| compound | symmetry | method | result |
|---|---|---|---|
| C9H6O8Pb2 | P-1 | ML-r2SCAN with spin–orbit coupling | conduction-band spin splitting 0.0 meV |
| YSb3Br8 | R-3m | ML-r2SCAN+rVV10 | zero-point vibrational energy (ZPVE) 18.8 meV atom⁻¹ |